Estimates from a network trained on simulations for possibly hypothetical materials (not calculations)

Q: What does ML-r2SCAN, quasi-harmonic to first order give for CHf₂Ta₃Tc (Fd3̄m, cubic)?
A: The α_V/3 at 300 K (r2SCAN) is 5.4 10⁻⁶/K.

Q: What does ML-r2SCAN, quasi-harmonic to first order give for Ni₃Si₃Sn₂Y₇ (P3m1, trigonal)?
A: The α_V/3 at 300 K (r2SCAN) is 11.0 10⁻⁶/K.